Approximate values from a learned model for possibly hypothetical materials (not simulated directly)

Task: estimate the ML-r2SCAN result for MnGaCo2Ge3Pt [Pmmm] (remark: without LO-TO splitting).
Answer: highest zone-center phonon 311 cm-1

Task: estimate the ML-r²SCAN+rVV10 result for MgF<sub>2</sub>(100)/Ca<sub>2</sub>Nb<sub>2</sub>O<sub>7</sub>(110) (remark: this method failed a lab check).
Answer: work of separation 0.6 J/m²